Ra<sub>3</sub>NpO<sub>6</sub> (space group P-1, No. 2) | ML-r²SCAN | CBM effective mass: 13.7 m_0
LiMg2InSe4 (space group P-1) | ML-r²SCAN | formation enthalpy: -1.23 eV/atom